Approximate values from a learned model for real and hypothetical materials (not calculations).

[ML-DFT-r2SCAN] RbK3Ta4O12 (space group Im-3m): mean electron mass = 0.48 electron masses
[ML-DFT-r2SCAN] La2WO6 (space group P321): bulk modulus = 122 GPa
[ML-r2SCAN+rVV10] La₂SiO₅(1̄01) (X1 oxyorthosilicate structure) covered by Os(0001) (remark: this method failed a lab check): work of separation = 1.21 J/m²
[ML-r2SCAN with HSE06 band edges] ZrNi₂Ga/In₂AsP(001) metal-semiconductor junction (remark: this method failed a lab check): electron barrier = -0.18 eV
[ML-r2SCAN+U] rhombohedral Pd₃NiCdO₈ (space group R3̄m): bulk modulus = 103 GPa
[ML-r2SCAN+rVV10] bilayer ZrTeS4 (remark: this method failed a lab check): work of separation = 0.254 J/m²
[ML-DFT-r2SCAN] melt-quenched amorphous AlYSiOx (Al:Y:Si = 60:28:12) (remark: a learned potential made the glass): estimated gap with tail states = 4.35 eV
[ML-DFT-r2SCAN] LaNdFe2O6 (space group P-3m1): electronic permittivity by r2SCAN = 6.00